KHg₂AlTe₄ in P-1, absolute temperature 300 K; ML-r2SCAN; heat-capacity-weighted anharmonic linewidth-to-frequency ratio in percent 7.04
HgAl₂Te₄ in I-4, absolute temperature 300 K; ML-r2SCAN+rVV10; heat-capacity-weighted anharmonic linewidth-to-frequency ratio in percent 1.47
ordered Zn₁.₅Mg₀.₅O₃H₃Cl in P1, absolute temperature 300 K; ML-r2SCAN+U; heat-capacity-weighted anharmonic linewidth-to-frequency ratio in percent 4.60
MgSiN₂ (magnesium silicon nitride) in Pnma, absolute temperature 300 K; ML-r2SCAN; heat-capacity-weighted anharmonic linewidth-to-frequency ratio in percent 0.61
PbHfSe₃ in Pnma, absolute temperature 300 K; ML-r2SCAN+rVV10; heat-capacity-weighted anharmonic linewidth-to-frequency ratio in percent 3.17
NiSrP4O12 in C2/c, at 300 K; ML-r2SCAN+U; heat-capacity-weighted anharmonic linewidth-to-frequency ratio in percent 2.59
TaOF₃ (tantalum oxytrifluoride) in Cmcm, absolute temperature 300 K; ML-r2SCAN+rVV10; heat-capacity-weighted anharmonic linewidth-to-frequency ratio in percent 3.36
Ag₂Zn(IrO₃)₂ in R-3, absolute temperature 300 K; ML-r2SCAN; heat-capacity-weighted anharmonic linewidth-to-frequency ratio in percent 3.60
Sr₄O₄Se₃ in P31m, absolute temperature 300 K; ML-r2SCAN; heat-capacity-weighted anharmonic linewidth-to-frequency ratio in percent 2.42
CaNd₂O₄ in Pnma, absolute temperature 300 K; ML-r2SCAN; heat-capacity-weighted anharmonic linewidth-to-frequency ratio in percent 5.71
K₃InO₃ in P2₁/c, absolute temperature 300 K; ML-r2SCAN; heat-capacity-weighted anharmonic linewidth-to-frequency ratio in percent 5.79
YNbO₄ (yttrium niobate) in P2/c, absolute temperature 300 K; ML-r2SCAN; heat-capacity-weighted anharmonic linewidth-to-frequency ratio in percent 1.96